Machine-learning estimates, not calculations

ML-r²SCAN+rVV10 gives Fm-3m Al(100) on P-43m Cu3NbS4(100) (remark: this method failed a lab check: work of separation) an ideal work of separation of 1 J/m^2.

ML-r²SCAN+rVV10 gives tetragonal WB(001) grown on face-centered cubic Pd(111) an ideal work of separation of 4.4 J/m^2.

ML-r²SCAN+rVV10 gives I4/mmm TiGa3(112) on P4/nmm BiOF(001) (remark: this method failed a lab check: work of separation) an ideal work of separation of 0.92 J/m^2.

ML-r²SCAN+rVV10 gives hexagonal NbB2(10-11) grown on cubic FeNi3(111) an ideal work of separation of 4.27 J/m^2.

ML-r²SCAN+rVV10 gives I4/mmm Pt2Si(112) on P63/mmc Ru(10-11) an ideal work of separation of 4.11 J/m^2.

ML-r²SCAN+rVV10 predicts that rhombohedral GeSb2Te4(0001) grown on scheelite-type CaZnF4(112) has an ideal work of separation of 0.27 J/m^2.

ML-r²SCAN+rVV10 gives orthorhombic MoP2(010) grown on cubic V3Sn(100) an ideal work of separation of 3.09 J/m^2.

ML-r²SCAN+rVV10 predicts that I4/mmm Pt2Si(100) on Fm-3m HoTe(100) has an ideal work of separation of 2.02 J/m^2.

ML-r²SCAN+rVV10 predicts that B1 MgO(100) grown on tetragonal MnO2(100) has an ideal work of separation of 1.08 J/m^2.

ML-r²SCAN+rVV10 gives tetragonal YSi2(001) grown on orthorhombic LaRhO3(001) (remark: this method failed a lab check: work of separation) an ideal work of separation of 2.55 J/m^2.

ML-r²SCAN+rVV10 predicts that cubic Nb3Sn(110) grown on orthorhombic PdS2(001) (remark: this method failed a lab check: work of separation) has an ideal work of separation of 3.79 J/m^2.

ML-r²SCAN+rVV10 gives tetragonal Ta5Ge3(101) grown on monoclinic MoO2(100) an ideal work of separation of 2.58 J/m^2.